Surrogate-model predictions

| crystal | symmetry | case | functional | remark | result |
|---|---|---|---|---|---|
| m-O<sub>2</sub>Zr | - | substitutional Nb on the Zr site complexed with substitutional W on the Zr site | ML-hybrid DFT (HSE06) | shallow levels aren't counted | transition level below conduction band (0/-1) 0.79 eV |
| AlN (aluminum nitride) | - | substitutional Ge on the Al site complexed with substitutional Nb on the Al site | estimated hybrid DFT (HSE06) | shallow levels aren't counted | transition level above valence band (-1/-2) 5.46 eV |
| GaN (gallium nitride) | - | substitutional Ge on the Ga site complexed with substitutional Si on the N site | surrogate hybrid DFT (HSE06) | shallow levels aren't counted | transition level above valence band (+2/+1) 0.57 eV |
| diamond cubic Si | Fd-3m | interstitial C next to interstitial Fe | surrogate hybrid DFT (HSE06) | - | binding energy (positive if they attract) (Fermi level at the valence band's top) 0.76 eV |
| CSi | F-43m | migration of the Mg<sub>C</sub>–V<sub>C</sub> pair, 3C, 4- charge state | ML-hybrid DFT (HSE06) | - | migration barrier 4.64 eV |
| diamond-cubic Ge | Fd-3m | interstitial N next to interstitial Na | surrogate hybrid DFT (HSE06) | - | binding energy (positive if they attract) (between neutral defects) 1.15 eV |
| InGaZnO<sub>4</sub> (indium gallium zinc oxide) | P2/m | substitutional Lu on the Zn site complexed with substitutional Ti on the Zn site, ordered mixed crystal | surrogate hybrid DFT (HSE06) | - | binding energy (positive if they attract) (between neutral defects) -0.48 eV |
| beta-Ga<sub>2</sub>O<sub>3</sub> | C2/m | substitutional As on the Ga site complexed with substitutional Zr on the Ga site | surrogate hybrid DFT (HSE06) | - | binding energy (positive if they attract) (As_Ga(0) + Zr_Ga(+1) → As_Ga–Zr_Ga(+1)) 0.21 eV |
| rutile O<sub>2</sub>Sn | - | substitutional Hf on the Sn site complexed with the Sn self-interstitial | surrogate hybrid DFT (HSE06) | - | binding energy (positive if they attract) (between neutral defects) 0.46 eV |
| InP (indium phosphide) | - | substitutional Cu on the In site complexed with the In vacancy | ML-estimated hybrid DFT (HSE06) | shallow levels aren't counted | transition level below conduction band (-1/-2) 0.53 eV |
| c-BN | - | substitutional C on the B site complexed with the Cu interstitial | ML-estimated hybrid DFT (HSE06) | shallow levels aren't counted | transition level above valence band (+1/0) 3.36 eV |
| sapphire (Al<sub>2</sub>O<sub>3</sub>) | - | substitutional Cd on the Al site complexed with substitutional Mg on the Al site | ML-hybrid DFT (HSE06) | - | binding energy (positive if they attract) (Cd_Al(+1) + Mg_Al(0) → Cd_Al–Mg_Al(+1)) 0.34 eV |